Machine-learning estimates, not calculations

| Crystal | Space group | Case | Method | Result |
|---|---|---|---|---|
| o-HfO2 | Pca21 | Sn on Hf's site next to W on Hf's site | ML-estimated HSE06 | binding energy (positive if they attract) (Fermi level at the host's own trapped hole's level) 0.21 eV |
| 4H-SiC | P63mc | complex of a single Si atom replacing C and a vacant Si site at nearest-neighbour separation | surrogate HSE06 | energy gain upon Si_C(+1) + v_Si(0) + 2 h⁺ → Si_C–v_Si(+3) 3.55 eV |
| theta-Al2O3 | C2/m | Zr substituting for Al beside Cl substituting for O | surrogate HSE06 | binding energy associated with Cl_O(-1) + Zr_Al(-1) → Cl_O–Zr_Al(-2) 0.83 eV |